Learned estimates of DFT results for real and hypothetical materials (not calculations)

With ML-r2SCAN, we obtain for Rb2MgZn2C2H10 (C2/m) an electronic permittivity by r2SCAN of 2.94.